Values estimated by a neural network for materials that may not exist (not simulated directly):

We ran ML-r2SCAN+rVV10 on neutral V_Al in Al5PAs4 [I-4, no. 82] (Al-rich limit) and found that its formation energy is 4.81 eV.
When the (100) surface of Sr3PdAu3 [C2/m] is calculated with ML-r2SCAN, the surface energy is 0.63 J/m².